Surrogate-model predictions

estimated HSE06 gives the Y_W-V_S associate in 2H-S2W (P63/mmc) an E_bind (Y_W^0 + V_S^0 -> (Y_W–V_S)^0, positive = bound) of 1.01 eV.
estimated HSE06 predicts that the C_i-Ni_i associate in α-Al2O3 has an E_bind (C_i^0 + Ni_i^+ -> (C_i–Ni_i)^+, positive = bound) of 1.36 eV.
ML-predicted HSE06 gives Cd on Al's site next to Sc on Al's site in wurtzite AlN (P63mc) an E_bind (neutral defects, positive = bound) of 0.07 eV.
ML-estimated HSE06 gives B on Zn's site next to Ga on Zn's site in zinc-blende ZnS (F-43m) an E_bind (Fermi level at the conduction band minimum, positive = bound) of 0.45 eV.
estimated HSE06 gives the Sn_Mg-Zr_Mg associate in MgO an E_bind (neutral defects, positive = bound) of 0.76 eV.
estimated HSE06 gives the Br_Te-S_Te associate in CdTe an E_bind (Br_Te^+ + S_Te^0 -> (Br_Te–S_Te)^+, positive = bound) of 0.09 eV.
surrogate HSE06 gives the In_Zr-Na_Zr associate in monoclinic O2Zr an E_bind (Fermi level at the conduction band minimum, positive = bound) of -0.44 eV.
ML-HSE06 predicts that the W_In-F_i associate in InP has an E_bind (Fermi level at the valence band maximum, positive = bound) of 0.44 eV.
surrogate HSE06 predicts that W on Ga's site next to W on Ga's site in wurtzite GaN (P63mc) has an E_bind (W_Ga^+ + W_Ga^+ -> (W_Ga–W_Ga)^2+, positive = bound) of 0.09 eV.
surrogate HSE06 gives the Be_Ga-H_i associate in AsGa an E_bind (Be_Ga^- + H_i^+ -> (Be_Ga–H_i)^0, positive = bound) of 0.74 eV.
ML-estimated HSE06 predicts that the Cl_i-Na_i associate in Si has an E_bind (neutral defects, positive = bound) of 0.6 eV.
ML-estimated HSE06 predicts that the Sc_C-Sc_Si associate in 4H-CSi has an E_bind (Sc_C^2+ + Sc_Si^0 -> (Sc_C–Sc_Si)^2+, positive = bound) of 1.76 eV.
surrogate HSE06 gives the As_O-Hf_Sc associate in cubic O3Sc2 (Ia-3) an E_bind (As_O^3+ + Hf_Sc^+ -> (As_O–Hf_Sc)^4+, positive = bound) of -0.65 eV.
surrogate HSE06 predicts that the O_i-O_i associate in GaSb has an E_bind (O_i^0 + O_i^0 -> (O_i–O_i)^0, positive = bound) of 0.39 eV.
surrogate HSE06 gives the Zn_Si-N_i associate in β-N4Si3 (P63/m) an E_bind (Zn_Si^0 + N_i^+ -> (Zn_Si–N_i)^+, positive = bound) of 2.28 eV.
ML-predicted HSE06 predicts that As on O's site next to Ta on Hf's site in monoclinic HfO2 (P21/c) has an E_bind (neutral defects, positive = bound) of 2.91 eV.
ML-predicted HSE06 gives Te on Ge's site next to interstitial Li in diamond-cubic Ge (Fd-3m) an E_bind (Te_Ge^2+ + Li_i^+ -> (Te_Ge–Li_i)^3+, positive = bound) of -0.56 eV.
ML-estimated HSE06 gives the Nb_Al-V_As associate in AlAs an E_bind (Nb_Al^+ + V_As^+ -> (Nb_Al–V_As)^2+, positive = bound) of 0.57 eV.
surrogate HSE06 gives Ba on Ga's site next to interstitial H in InGaZnO4 (P2/m) (an ordered alloy) an E_bind (Ba_Ga^0 + H_i^+ -> (Ba_Ga–H_i)^+, positive = bound) of 0.53 eV.
ML-estimated HSE06 gives the Te_O-K_i associate in quartz (O2Si) (P3221) an E_bind (Fermi level at the conduction band minimum, positive = bound) of 1.11 eV.
ML-estimated HSE06 gives the Ge_B-Co_i associate in h-BN (P63/mmc) an E_bind (Ge_B^0 + Co_i^+ -> (Ge_B–Co_i)^+, positive = bound) of 1.28 eV.
surrogate HSE06 gives Be on Ga's site next to Sr on Ga's site in β-Ga2O3 (C2/m) an E_bind (Be_Ga^0 + Sr_Ga^0 -> (Be_Ga–Sr_Ga)^0, positive = bound) of 1.29 eV.
surrogate HSE06 predicts that the Na_Si-Cr_i associate in sinoite (N2OSi2) has an E_bind (Na_Si^- + Cr_i^+ -> (Na_Si–Cr_i)^0, positive = bound) of 3.03 eV.
ML-estimated HSE06 gives Be on Ti's site next to Si on Ti's site in anatase TiO2 (I41/amd) an E_bind (neutral defects, positive = bound) of 0.59 eV.
estimated HSE06 predicts that the V_C-Cr_i associate in cubic diamond (C) has an E_bind (V_C^0 + Cr_i^+ -> (V_C–Cr_i)^+, positive = bound) of 7.03 eV.
ML-estimated HSE06 predicts that P on Zn's site next to interstitial Li in wurtzite ZnO (P63mc) has an E_bind (neutral defects, positive = bound) of -0.33 eV.
ML-predicted HSE06 gives the Ba_W-Cu_i associate in 2H-Se2W (P63/mmc) an E_bind (Ba_W^0 + Cu_i^+ -> (Ba_W–Cu_i)^+, positive = bound) of 0.44 eV.